Formula & Space group & Method & Electronic polarizability α$_e$ [Å³ per formula unit] \\
\hline
tetragonal CrGaMo$_2$O$_9$ & P$\bar{4}$2m & ML-r2SCAN+U and HSE06 & 20.3 \\
orthorhombic ErBi$_4$S$_4$Cl$_7$ & Pmmn & ML-hybrid DFT (HSE06) & 62.3 \\